compound & functional & remark & electron barrier [eV] \\
\hline
amorphous Y0.6Al0.4O1.5 on top of Ge & ML-r2SCAN with hybrid band edges & a learned potential made the glass; this method failed a lab check & 2.76 \\
H-terminated diamond(111) with a ZrRu overlayer & ML-r2SCAN with HSE06 band edges & this method failed a lab check & 3.93 \\